crystal; symmetry; functional; plasma frequency [eV]
SnPt6Ta; P4/mmm, No. 123; ML-r2SCAN meta-GGA; 2.76